Machine-learning estimates, not calculations

MnSb(101̄0) (P6₃/mmc)/Mg₃P₂(110) (Ia3̄) interface / ML-estimated r2SCAN+rVV10 (remark: this method failed a lab check: work of separation) / ideal work of separation (W_sep) 1.3 J m-2
InTe(111) (Fm3̄m)/Ba₅Nb₄O₁₅(0001) (P3̄m1) interface / ML-estimated r2SCAN+rVV10 (remark: this method failed a lab check: work of separation) / ideal work of separation (W_sep) 0.4 J m-2
CuTe(001) (Pmmn)/RbCaF₃(100) (Pm3̄m) interface / ML-estimated r2SCAN+rVV10 (remark: this method failed a lab check: work of separation) / ideal work of separation (W_sep) 0.2 J m-2
HfB₂(112̄0) (P6/mmm)/BaSiO₃(001) (P2₁2₁2₁) interface / ML-estimated r2SCAN+rVV10 (remark: this method failed a lab check: work of separation) / ideal work of separation (W_sep) 1.8 J m-2
P63/mmc VP(10-10) on Pm-3m CsPbF3(110) / ML-estimated r2SCAN+rVV10 (remark: this method failed a lab check: work of separation) / ideal work of separation (W_sep) 0.6 J m-2
MoO₂(100) (P4₂/mnm)/Sr₃Ti₂O₇(001) (I4/mmm) interface / ML-estimated r2SCAN+rVV10 (remark: this method failed a lab check: work of separation) / ideal work of separation (W_sep) 0.9 J m-2
I41md TaP(001) on P6222 NbGe2(10-10) / ML-estimated r2SCAN+rVV10 / ideal work of separation (W_sep) 4.3 J m-2
Li(110) on YAlO3(010) (orthorhombic perovskite structure) / ML-estimated r2SCAN+rVV10 (remark: this method failed a lab check: a work of adhesion's change between two substrates) / separation work 3 J m-2